Values estimated by a neural network for known or invented materials (not simulated directly):

Task: estimate the ML-r²SCAN result for AmScFe2O6 (space group Pna21) (at 300 K).
Answer: isotopically pure lattice thermal conductivity 3.7 W/(m K)

Q: What does ML-r2SCAN+U give for orthorhombic Ca4FeHfO8 (space group Cmmm) (T = 300 K)?
A: The isotopically pure lattice thermal conductivity is 3.09 W/(m K).

Q: What does ML-r2SCAN+U give for Ca3InLiO6 (space group R-3c) (at 300 K)?
A: The isotopically pure lattice thermal conductivity is 2.67 W/(m K).

Task: estimate the ML-r²SCAN result for orthorhombic O5Ta2 (space group Pnma) (T = 300 K).
Answer: isotopically pure lattice thermal conductivity 6.6 W/(m K)

Task: estimate the ML-r²SCAN result for monoclinic Bi2Fr4HgSnTe2 (space group C2).
Answer: mean lattice thermal conductivity with one isotope of each element at 300 K by the Boltzmann equation in r2SCAN 0.240 W/(m K)

Task: estimate the ML-r2SCAN+rVV10 result for Bi2Sb4S9 (space group P21/c).
Answer: mean lattice thermal conductivity with one isotope of each element at 300 K by the Boltzmann equation in r2SCAN 0.78 W/(m K)

Q: What does ML-r²SCAN give for tetragonal COSc (space group P4/nmm) (temperature: 300)?
A: The mean lattice thermal conductivity with one isotope of each element at 300 K by the Boltzmann equation in r2SCAN is 12.8 W/(m K).

Q: What does ML-r²SCAN give for Lu6Ge5B2O22 (space group I-4) (temperature: 300)?
A: The mean lattice thermal conductivity with one isotope of each element at 300 K by the Boltzmann equation in r2SCAN is 4.1 W/(m K).